These calculated values have been blurred a little, so none is exact

compound; case; theory; long-range migration barrier (in all three dimensions) [eV]
InP; diffusing Au interstitials with charge +1, zinc-blende; approximate r2SCAN; 0.41